Estimates for ideal, clean interfaces

Q: What does ML-predicted r²SCAN+rVV10 give for cubic BAs(110) on a cubic Ag$_{2}$O(100) substrate?
A: The work of separation is 2.28 J m⁻².